Hf (0001) bonded to SiC (11−20) (4H structure); ML-r2SCAN+rVV10 with HSE06 band edges; barrier height ΦBn: 1.3 eV
ScNbFe12Sn10Ge2 (space group P-6m2); ML-r2SCAN meta-GGA; bulk modulus B: 101 GPa